# Surrogate-model predictions

YScSi [#164] by ML-r²SCAN -> r2SCAN plasma frequency 2.0 eV
YRhRu [#74] by ML-r²SCAN -> plasma energy ħω_p 4.3 eV
HfWMoCr [#216] by ML-r²SCAN -> plasma energy ħω_p 5.1 eV
YNb2Rh [#63] by ML-r²SCAN -> plasma energy ħω_p 3.8 eV
Er3Fe2Si3 [#147] by ML-r²SCAN -> plasma energy ħω_p 1.5 eV
Th3Ti3GaBi3Te3 [#139] by ML-r²SCAN+rVV10 -> plasma energy ħω_p 2.7 eV
Hf3Ti3Ge2Si [#189] by ML-r²SCAN -> plasma energy ħω_p 2.5 eV
Hf4TiAl3Cu5Rh2Au2 [#143] by ML-r²SCAN -> plasma energy ħω_p 2.2 eV
La2RhPd3Sb4 [#115] by ML-r²SCAN -> plasma energy ħω_p 3.6 eV
Y7MnNi7Sn21Ir3 [#164] by ML-r²SCAN -> plasma energy ħω_p 2.8 eV
Be2GeCN [#194] by ML-r²SCAN -> plasma energy ħω_p 5.2 eV
YCoCu [#51] by ML-r²SCAN -> plasma energy ħω_p 2.7 eV
In4CuPPd18 [#123] by ML-r²SCAN -> plasma energy ħω_p 3.8 eV
ScMgRh [P4/nmm] by ML-r²SCAN -> plasma energy ħω_p 3.5 eV
Sr2Pd2Ge3 [#63] by ML-r²SCAN -> plasma energy ħω_p 3.0 eV
Ca2Sc3Ag3Bi [#123] by ML-r²SCAN -> plasma energy ħω_p 3.0 eV
Hf3Pb2C2 [P-3m1] by ML-r²SCAN -> plasma energy ħω_p 4.9 eV
CaSm7Cd4Au8 [Cmcm] by ML-r²SCAN+rVV10 -> plasma energy ħω_p 2.9 eV
TcRh6Sn5 [#65] by ML-r²SCAN -> plasma energy ħω_p 3.0 eV
Fe3PAs8 [#10] by ML-r²SCAN -> plasma energy ħω_p 1.8 eV
LaRu5Al7 [#44] by ML-r²SCAN, from the Fermi surface -> mean free-carrier plasma frequency ωpl 2.9 eV
Ba2Sr2Pt3 [#12] by ML-r²SCAN -> plasma energy ħω_p 2.3 eV
Sr3V7Cr3Fe3P10 [#119] by ML-r²SCAN -> plasma energy ħω_p 1.7 eV
Hf2Cu3PdAl2 [#174] by ML-r²SCAN -> plasma energy ħω_p 3.0 eV
Mg3Zn3Hg [C2/m] by ML-r²SCAN -> plasma energy ħω_p 6.1 eV
Hf3MnZn3Si2 [#157] by ML-r²SCAN -> plasma energy ħω_p 1.9 eV
ErOs2 [P63/mmc] by ML-r²SCAN -> plasma energy ħω_p 4.0 eV
MnNi5Ge [P4/mmm] by ML-r²SCAN -> plasma energy ħω_p 4.6 eV
TiBi4 [#72] by ML-r²SCAN+rVV10 -> plasma energy ħω_p 3.5 eV
FeRh2La2 [#71] by ML-r²SCAN -> plasma energy ħω_p 2.9 eV
Ta2Nb5 [R-3m] by ML-r²SCAN, from the Fermi surface -> mean free-carrier plasma frequency ωpl 7.9 eV
SnRhPt [P63/mmc] by ML-r²SCAN -> plasma energy ħω_p 4.3 eV